Nb₃Al₃GaSb (P4̄m2, no. 115) | ML-DFT-r2SCAN | atomisation energy per atom including spin-orbit effects: 4.78 eV/atom
CaMgZnPd₂ (Immm, no. 71) | ML-DFT-r2SCAN | Poisson's ratio (μ): 0.341
BaPd₂As₂ (C2/c, no. 15) | ML-DFT-r2SCAN | reflectance at 633 nm: 47.3 %
LaVO₄ (P2₁/m, no. 11) | ML-DFT-r2SCAN | electronic polarisability: 10.4 Å³ per formula unit